| compound | symmetry | case | theory | remark | result |
|---|---|---|---|---|---|
| K2LiGaF6 | R-3m | (11-20) surface, from the bulk band edges | ML-HSE | - | ionization energy 10.29 eV |
| Li2HgSnO4 | I-42m | neutral vacancy on the O sublattice, O-rich | ML-r2SCAN+rVV10 | - | ΔEf 2.37 eV |
| Bi(0001)/TaB(111) interface | - | - | ML-r2SCAN+rVV10 | this method failed a lab check | work of separation (WoS) 1.26 J m-2 |
| CuPd(110) on YTaO4(−111) (M′-fergusonite structure) | - | - | ML-r2SCAN+rVV10 with HSE06 band edges | - | Schottky barrier to the conduction band 2.15 eV |
| NiMoF6 | R-3 | - | ML-r2SCAN+U | - | bulk modulus K 27.5 GPa |
| ML ZrNCl contacted by TiN(100) | - | - | ML-r2SCAN+rVV10 | - | unrelaxed work of separation W_sep 0.80 J m-2 |
| Fr2SiF5 | I4/mcm | neutral F vacancy, F-rich | ML-r²SCAN | - | ΔEf 6.08 eV |
| Y2Zr3FePb3 | R3 | - | ML-GGA-PBEsol | - | bulk modulus K 89 GPa |
| Ti3BiTe | P2_1/m | - | ML-HSE | - | estimated band-gap energy 0.00 eV |
| Ca2Hf3MnZn2Pt | Cm | (110) surface | ML-r²SCAN | - | work function 3.03 eV |
| melt-quenched amorphous S-Se-As (35 at.% Se and 19 at.% As, balance S) | - | - | ML-r²SCAN | a learned potential made the glass | εs 7.43 |
| Ba2SeCl2 | P-42m | - | ML-HSE | - | estimated band-gap energy 3.82 eV |
| magnesium indium oxide (MgIn2O4) | R3m | Mg interstitial | ML-DD-RSH-CAM | further charges may be stable | (0/-) defect level above the top of the valence band 4.84 eV |
| IrV7O16 | C2/m | - | ML-HSE | - | estimated band-gap energy 0.31 eV |
| SrCaMgAsP | Cmc2_1 | - | ML-r2SCAN and r2SCAN+rVV10 | - | electronic dielectric constant 7.36 |
| melt-quenched amorphous lead titanium lanthanum tungsten oxide (Ti/(Pb+Ti+La+W) = 0.28, La/(Pb+Ti+La+W) = 0.24, W/(Pb+Ti+La+W) = 0.11) | - | - | ML-r²SCAN | a learned potential made the glass | εs 22.3 |